{"compound": "AlAsSb (Sb fraction 0.25)/InAlAs (In fraction 0.5), strained to GaAs (110)", "method": "ML-HSE06 with spin–orbit coupling", "remark": "this method failed a lab check", "barrier height for holes going from the first layer to the second layer [eV]": 0.0}